Approximate values from a learned model:

Q: What does ML-r2SCAN give for monoclinic F8Hg2Pt in C2/m?
A: The hole effective mass mp* is 4.3 mₑ.

Q: What does ML-HSE06 give for a Mg-on-B substitution (MgB) in orthorhombic AgBHg2S4 in Pmn21 (remark: further charges may be stable)?
A: The charge-state transition level (-1/0) referenced to the VBM is 0.15 eV.

Task: estimate the ML-r2SCAN result for Ba2SrB2S6 in C2/m (remark: without LO-TO splitting).
Answer: ω_max(Γ) 838 1/cm

Q: What does ML-r²SCAN with HSE06 band edges give for a Sn vacancy (VSn) in orthorhombic AsMgPSn in I212121 (remark: further charges may be stable)?
A: The charge-state transition level (0/+1) referenced to the VBM is 0.36 eV.

Task: estimate the ML-r²SCAN with HSE06's shift result for amorphous Si61Na27Co12 oxide (remark: a learned potential made the glass; this method failed a lab check).
Answer: predicted optical band gap Eg from the Tauc plot 4.78 eV

Q: What does ML-r²SCAN with HSE06 band edges give for P vacancy in ScAl7In24P32 in P-1 (in the growth that favours it most) (remark: further charges may be stable)?
A: The defect formation energy E^f for a mid-gap Fermi level is 1.94 eV.

Task: estimate the ML-r²SCAN+rVV10 result for Pnma PtSi(011) on Pm-3m BaSnO3(100) (remark: this method failed a lab check).
Answer: work of separation (WoS) 2.36 J/m^2

Task: estimate the ML-HSE06 result for a Cl-on-O substitution (ClO) in beta-O3Te (remark: further charges may be stable).
Answer: charge-state transition level (-1/0) referenced to the VBM 2.89 eV

Q: What does ML-r²SCAN with HSE06's shift give for a-Al-Y-O-N (cation ratio Al:Y = 55:45, N/(N+O) = 0.5) (remark: a learned potential made the glass; this method failed a lab check)?
A: The predicted optical band gap Eg from the Tauc plot is 3.74 eV.

Q: What does ML-r²SCAN+rVV10 give for amorphous Ag46Se54 (remark: a learned potential made the glass)?
A: The elastic modulus is 34.1 GPa.

Q: What does ML-r2SCAN give for triclinic CdNa2SnTe4 in P-1?
A: The formation energy is -0.64 eV atom⁻¹.

Task: estimate the ML-r2SCAN result for Ti4B6PdRh in Pmmm.
Answer: shear modulus G 159 GPa

Task: estimate the ML-r²SCAN+rVV10 result for a (111)-oriented cubic Rb2Se surface in Fm-3m.
Answer: surface formation energy 0.20 J/m^2

Q: What does ML-r²SCAN+rVV10 with HSE06 band edges give for the bismuth(01-12)/1L gallium telluride junction (remark: this method failed a lab check)?
A: The n-type barrier height is 0.59 eV.

Task: estimate the ML-r²SCAN with hybrid band edges result for amorphous Sr0.6Zr0.4O1.4/silicon (remark: a learned potential made the glass; this method failed a lab check).
Answer: conduction-edge offset (barrier for electrons) 1.37 eV

Task: estimate the ML-r²SCAN+rVV10 result for amorphous Hf88Ti12 oxynitride with 7% N (remark: a learned potential made the glass).
Answer: formation energy -3.53 eV atom⁻¹

Task: estimate the ML-r²SCAN+rVV10 result for tetragonal As5Ba3Ni4Sb2Y4 in I-4m2.
Answer: shear modulus G 40.1 GPa

Task: estimate the ML-RPBE result for the (001) surface of Nd4O5Te in P21212.
Answer: DFT-RPBE adsorption energy E_ads of C 4.33 eV

Task: estimate the ML-r²SCAN with hybrid band edges result for amorphous Be0.6Ga0.4O1.2 on GaN (remark: a learned potential made the glass; this method failed a lab check).
Answer: conduction-edge offset (barrier for electrons) 1.56 eV

Task: estimate the ML-r2SCAN result for Ag3As in I-42m.
Answer: plasma frequency 1.66 eV

Q: What does ML-r2SCAN give for Pt3Zr on amorphous SiO2 (remark: a learned potential made the glass)?
A: The W_sep (unrelaxed) is 0.78 J/m^2.

Task: estimate the ML-r²SCAN+rVV10, from the Fermi surface result for orthorhombic Bi3PdSb in Pmmn.
Answer: mean intraband plasma frequency 4.83 eV

Q: What does ML-r²SCAN+rVV10 give for strontium disulfide (112) (I4/mcm) covered by dirhodium phosphide (111) (Fm-3m) (remark: this method failed a lab check)?
A: The work of separation (WoS) is 1.42 J/m^2.

Task: estimate the ML-DD-RSH-CAM result for a Se vacancy (VSe) in cubic Cu6NbPaSe8 in F-43m (remark: further charges may be stable).
Answer: charge-state transition level (-1/0) referenced to the VBM 2.21 eV